ML estimates for possibly hypothetical materials

Crystal, Space group, Method, Average electron effective mass [mₑ]
K2TeO4, "P4_122, tetragonal", ML-r²SCAN, 0.6
(H3O)Cl·H2O, "P2_1/c, monoclinic", ML-r²SCAN, 0.5
YSiB2O5N, P-1, ML-r²SCAN, 3
AlMo4S8, R3, "ML-HSE06 with spin-orbit coupling where it matters, over all directions", 6
K4CaUSi4O14, "P-4n2, tetragonal", ML-r²SCAN, 48
ZnGeF4, "P-1, triclinic", ML-r2SCAN+rVV10, 1.0
K4Lu(CO3)3F, C2/c, ML-r²SCAN, 0.9
Ac2Pu3Tl4Mo3O24, "C2/m, monoclinic", ML-r2SCAN+U, 9
CrNiMoO6, "Pna2_1, orthorhombic", ML-r2SCAN+U, 6
Tl2ZnTe2, Ibam, ML-r2SCAN+rVV10, 0.3
Sr3Zr4Ta4TiO24, "P-1, triclinic", ML-r²SCAN, 7
C4H8Br2CdN8, "P2_1/c, monoclinic", ML-r2SCAN+rVV10, 1.5
Na2CeLaSe4, "P2/m, monoclinic", ML-r2SCAN+rVV10, 8
Rb2W2O7, "P2_1/c, monoclinic", ML-r²SCAN, 1.7
ScZn2PSO5, "P2_1/c, monoclinic", ML-r²SCAN, 1.0
MgSc2TiWO9, R3, ML-r²SCAN, 5